| formula | space group | theory | interband ε_2 at 1.25 eV |
|---|---|---|---|
| CuIr5S8 | F-43m | ML-DFT-r2SCAN | 9.3 |
| Zr3Zn3Ga3CuPt6 | Fm-3m | ML-DFT-r2SCAN | 25.6 |
| YNi2As2 | I4/mmm | ML-DFT-r2SCAN | 25.4 |
| Na5Cu6 | Immm | ML-DFT-r2SCAN | 16.4 |
| V2IrO | R3m | ML-DFT-r2SCAN | 43.3 |
| ScMoRuCu | P4mm | ML-DFT-r2SCAN | 40.1 |
| Sc4SiGe2Se | P-3m1 | ML-DFT-r2SCAN | 20.6 |
| Y2Mn3Al9 | I-4m2 | ML-DFT-r2SCAN | 31.4 |
| HfZn2Au | P4/mmm | ML-DFT-r2SCAN | 25.1 |
| La3RuC4 | C2/m | ML-DFT-r2SCAN | 24.3 |
| Y2MgAu | Amm2 | ML-DFT-r2SCAN | 25.6 |
| Pd6Cu5Ga | Cmmm | ML-DFT-r2SCAN | 32.4 |
| ScTa3C3 | P-6m2 | ML-DFT-r2SCAN | 24.8 |
| Ca2Ni4SnP3 | P-4m2 | ML-DFT-r2SCAN | 17.5 |
| SrCoNiB2 | I-4m2 | ML-DFT-r2SCAN | 18.0 |
| Pt6AlGa8 | F-43m | ML-DFT-r2SCAN | 17.2 |
| Mn2SnGeTe2 | P-4m2 | ML-DFT-r2SCAN | 20.4 |
| Li2ZnC6As | P-6m2 | ML-DFT-r2SCAN | 1.14 |
| Nb3WMo | I4mm | ML-DFT-r2SCAN | 27.4 |
| SrAu4Zn | P-6m2 | ML-DFT-r2SCAN | 17.4 |
| Sc2NiPtP | P4/mmm | ML-DFT-r2SCAN | 21.0 |
| NbCoRuIr | F-43m | ML-DFT-r2SCAN | 37.1 |
| Ta12Cr3AgMo9Pt2 | Pmmm | ML-DFT-r2SCAN | 44.9 |
| AuGa5 | P4/mmm | ML-DFT-r2SCAN | 58.4 |